Rough figures, taken from calculations and perturbed at random.

Within the approximate HSE06 approximation, the Eb for Fermi level at the host's own trapped hole's level (> 0 is attractive) for Nb on Hf's site next to Zr on Hf's site in monoclinic HfO2 (P21/c) takes the value about -0.19 eV.
Note that the approximate r2SCAN+rVV10 W_sep for AgScO2(0001) (R-3m) on top of BaBiO3(20-1) (C2/m) is 1.4 J m-2.
What does approximate r2SCAN give for the minimum segregation energy of Bi in Cu at 600 K? -1.42 eV.
Approximate r2SCAN | V(Au)-mediated Zr(Au) diffusion in fcc gold | formation energy of a vacancy | 0.26 eV
For B substituting for Si in atomic layer 1 of the interface between amorphous Zr0.50Si0.50 and Si (site 2, coordinated by 1 Zr and 3 Si, sample 3), we find the approximate HSE06+SOC segregation energy with respect to a bulk site to be about -0.6 eV.
Method: approximate r2SCAN+rVV10 with HSE06 band edges; property: VBO (bottom layer − the top layer); structure: ZrSe3/PtTe2 bilayer (remark: unreliable, as it has next to no gap; this method failed a lab check: barrier for holes); value: 0.9 eV.
Next is LaScO3/Ba0.5Sr0.5ZrO3 on PrScO3(001), where approximate dielectric-dependent hybrid+SOC puts the VBO (first layer − the second layer) at 0.57 eV.
Entry for Ga- or In-site Zn at the In0.25Ga0.75As-on-GaAs(001) interface (1.56×10¹⁴ per cm²): approximate r2SCAN relative energy (Ga site in bulk-like GaAs vs. main interface site) = about 0.20 eV.
Property: VBO (bottom layer − the top layer); system: GeH/MoSi2N4 bilayer (remark: this method failed a lab check: barrier for holes); approximate r2SCAN+rVV10 with HSE06 band edges value: -1.03 eV.
According to approximate r2SCAN+rVV10 with HSE06 band edges, the CBO (film − the substrate) for AlInN2(010) (Pmc21) [wurtzite (10-10)] on a Ta2O5(100) (C2/c) substrate equals -1.1 eV.
In the case of S substituting for Si in atomic layer 1 of the interface between amorphous Ti0.33Si0.67 and Si (site 1, coordinated by 2 Ti and 3 Si, sample 1), the segregation energy with respect to a bulk site from approximate r2SCAN (Ansatz, unrelaxed) is about -1.09 eV.
For ZnO(0001) with a TaRu overlayer (remark: this method failed its lab check), the n-type barrier height expected from approximate r2SCAN with HSE06 band edges is -0.63 eV.
